Estimates for ideal, clean interfaces

Formula & Theory & Remark & Result \\
\hline
tetragonal Cs2HgO2(110) on top of rhombohedral CaSnF6(01-12) & ML-predicted r²SCAN+rVV10 & - & work of separation per unit area 0.58 J/m² \\
hexagonal Tb(0001) on top of C49 ZrSi2(010) & ML-predicted r²SCAN+rVV10 & - & work of separation per unit area 3.62 J/m² \\
face-centered cubic Au(111) on top of rhombohedral CuGaO2(01-12) & ML-predicted r²SCAN+rVV10 & this method failed a lab check: work of separation & work of separation per unit area 1 J/m² \\
orthorhombic La2TiO5(100) on top of orthorhombic LaRhO3(100) & ML-predicted r²SCAN+rVV10 & - & work of separation per unit area 2.06 J/m² \\
I41/amd ThCl4(101) on Fd-3m Ge(111) & ML-predicted r²SCAN+rVV10 & - & work of separation per unit area 0.4 J/m² \\
orthorhombic La3TaO7(100) on top of cubic Cu3VS4(100) & ML-predicted r²SCAN+rVV10 & - & work of separation per unit area 1.31 J/m² \\
chalcopyrite AgGaTe2(101) on top of orthorhombic Sb2S3(100) & ML-predicted r²SCAN+rVV10 & - & work of separation per unit area 0.22 J/m² \\
hexagonal YGa2(10-11) on top of monoclinic As2S3(010) & ML-predicted r²SCAN+rVV10 & this method failed a lab check: work of separation & work of separation per unit area 1.06 J/m² \\
hexagonal ZrNi3(10-10) on top of tetragonal Hf2Ge(211) & ML-predicted r²SCAN+rVV10 & - & work of separation per unit area 4.24 J/m² \\
Zr(0001) in contact with spinel-structured ZnAl2O4(001) & ML-predicted r²SCAN+rVV10 & this method failed a lab check: a work of adhesion's change between two substrates & interface separation energy 2.02 J/m² \\
rhombohedral AlF3(01-12) on top of cubic spinel ZnAl2S4(100) & ML-predicted r²SCAN+rVV10 & - & work of separation per unit area 1.28 J/m² \\
Imm2 Cu2SnTe3(101) on P63/mmc Ti(0001) & ML-predicted r²SCAN+rVV10 & - & work of separation per unit area 2.85 J/m² \\
orthorhombic Cu2GeTe3(101) on top of FeB-type TiB(101) & ML-predicted r²SCAN+rVV10 & - & work of separation per unit area 3.43 J/m² \\
L12 Ni3Si(100) on top of orthorhombic SrZnO2(001) & ML-predicted r²SCAN+rVV10 & this method failed a lab check: work of separation & work of separation per unit area 1.95 J/m² \\
face-centered cubic Pt(111) on top of NaCl-type TbN(100) & ML-predicted r²SCAN+rVV10 & this method failed a lab check: work of separation & work of separation per unit area 2.72 J/m² \\
tetragonal NbRu(110) on top of α-Ga(111) & ML-predicted r²SCAN+rVV10 & - & work of separation per unit area 3.31 J/m² \\
orthorhombic Ta5B6(010) on top of cubic Rb2TeCl6(100) & ML-predicted r²SCAN+rVV10 & this method failed a lab check: work of separation & work of separation per unit area 0.43 J/m² \\
Sr(001) in contact with molybdenum disilicide-structured MoSi2(101) & ML-predicted r²SCAN+rVV10 & this method has passed no lab check, and failed one on pairs that react & interface separation energy 2.05 J/m² \\
I4/mcm CoSn2(110) on Pmmn Cu3Al(100) & ML-predicted r²SCAN+rVV10 & - & work of separation per unit area 2.08 J/m² \\
cubic InP(111)A on top of rhombohedral ZnPdF6(0001) & ML-predicted r²SCAN+rVV10 & - & work of separation per unit area 2.65 J/m² \\
face-centered cubic Pt(111) on top of orthorhombic Rb2ZnCl4(011) & ML-predicted r²SCAN+rVV10 & this method failed a lab check: work of separation & work of separation per unit area 0.52 J/m² \\
tetragonal NbTe4(111) on top of B2 ThTe(111) & ML-predicted r²SCAN+rVV10 & - & work of separation per unit area 2.62 J/m² \\
monoclinic LaTaO4(001) on top of rhombohedral KErTe2(10-14) & ML-predicted r²SCAN+rVV10 & - & work of separation per unit area 0.73 J/m² \\
cubic TiC(100) on top of cubic BaSnO3(100) & ML-predicted r²SCAN+rVV10 & this method failed a lab check: work of separation & work of separation per unit area 2.55 J/m² \\